According to ML-r²SCAN+rVV10, Ag2Al2SeTe3 (C2) has an effective mass of electrons of 0.161 m_0. According to ML-r2SCAN, CaS4Ti2 (P2/m) has a plasma frequency of 1.90 eV.